ML-r²SCAN predicts that Tm$_8$CoMg$_3$ (space group P6$_3$mc, hexagonal) has a Young's modulus of 62 GPa.